These calculated values have been blurred a little, so none is exact.

For In-doped a-Ti$_{0.50}$Si$_{0.50}$/Si contact sample 23 (dopant on Si site 4, layer 3, coordination: 1 Ti + 4 Si), the shift of the electron barrier at the approximate r2SCAN (VASP, relaxed, spin orbit: False) level of theory is 0.17 eV.
With exchange and correlation described by approximate r2SCAN (VASP, relaxed), the shift of the electron barrier for the Al-on-Si substitution with 2 Ti and 4 Si neighbours in the film of the a-Ti$_{0.50}$Si$_{0.50}$-on-Si contact (site 1, sample 6) is about 0.10 eV.
Note on Ga for Ge in plane 4 (site 4, with 2 Ge and 2 Si as neighbours) at a contact of amorphous Ti0.50(Si,Ge)0.50 on Si0.5Ge0.5, sample 1: shift of the electron barrier with approximate r2SCAN (VASP, relaxed) is about 0.7 eV.
The table lists the approximate r2SCAN (VASP, unrelaxed, k points: 2) shift of the electron barrier for a-Ti$_{0.50}$Si$_{0.50}$/Si (contact sample 23, dopant: B_Si, plane 2, site 1, NN: 4 Si) as about 0.08 eV.
For reference, the approximate HSE06 + SOC shift of the electron barrier for a substitutional gallium impurity at the a-Ti$_{0.50}$(Si,Ge)0.50-on-Si$_{0.5}$Ge$_{0.5}$ contact (sample 3, atomic plane 3, Si site 1, first shell of 2 Ge and 2 Si) is about 0.21 eV.
For the shift of the electron barrier of a substitutional arsenic impurity at the a-Ti$_{0.33}$(Si,Ge)0.67-on-Si$_{0.5}$Ge$_{0.5}$ contact (sample 4, atomic plane 5, Si site 1, first shell of 1 Ge and 3 Si), approximate r2SCAN (Ansatz, unrelaxed) yields about -0.66 eV.
Note that the approximate r2SCAN (VASP, relaxed, force limit: 0.01, spin orbit: False) shift of the electron barrier for a substitutional tin impurity at the a-Ti$_{0.50}$(Si,Ge)0.50-on-Si$_{0.5}$Ge$_{0.5}$ contact (sample 13, atomic plane 2, Si site 1, first shell of 1 Ge and 3 Si) is -0.1 eV.
The approximate r2SCAN (Ansatz, unrelaxed) functional places the shift of the electron barrier for the a-Ti$_{0.50}$(Si,Ge)0.50/Si$_{0.5}$Ge$_{0.5}$ interface (sample 3) with B in a cavity of the amorphous film (site 2, no adjacent atoms) at about 0.01 eV.
Our approximate HSE06 (Ansatz, unrelaxed, k points: 2) estimate of the shift of the electron barrier for S-doped a-Ti$_{0.50}$Si$_{0.50}$/Si contact sample 11 (dopant on Si site 3, layer 1, coordination: 6 Ti + 2 Si) is 0.0 eV.
Property: shift of the electron barrier; system: B substituting for Ge in plane 3 (site 3, 2 Ge and 2 Si neighbors) at the a-Ti$_{0.50}$(Si,Ge)0.50/Si$_{0.5}$Ge$_{0.5}$ interface, sample 3; approximate r2SCAN (VASP, relaxed) value: 0.6 eV.
According to approximate HSE06 + SOC, the shift of the electron barrier for Se in a void of the film (site 1, with 1 Ti and 7 Si as neighbours) at a contact of amorphous Ti0.50Si0.50 on Si, wide sample 6 equals about -0.2 eV.
For the shift of the electron barrier for Ga for Si in plane 4 (site 1, with 4 Si as neighbours) at a contact of amorphous Zr0.50Si0.50 on Si, sample 1, the approximate HSE06 + SOC value is about 0.87 eV.
